Output of a DFT surrogate for real and hypothetical materials (not simulated directly).

ML-r2SCAN+rVV10 run on TaSi3Ni4 (P63/mmc) finished: compression modulus = 219 GPa
ML-HSE06 hybrid DFT run on BaSrTiS4 (P21/m) finished: high-frequency relative permittivity = 4.65
ML-r2SCAN meta-GGA run on In (I4/mmm), dilute Ni solute finished: enthalpy of solution from the pure element = 0.95 eV
ML-HSE06 hybrid DFT run on K2RbP (Cmcm) finished: estimated VBM–CBM gap = 0.93 eV